Surrogate-model predictions

Crystal; Symmetry; System; Method; Result
HfO2; Pca2_1, orthorhombic; complex of N on the O site and Li on the Hf site (NO–LiHf); ML-predicted HSE06; E_bind for Li_{Hf}⁻³ + N_{O}⁺³ ⇌ (Li_{Hf}–N_{O})⁰ (positive = bound) 3.28 eV
diamond cubic Si; Fd-3m; Co on Si's site next to Pd on Si's site; ML-HSE06; E_bind for EF at midgap (positive = bound) 1.07 eV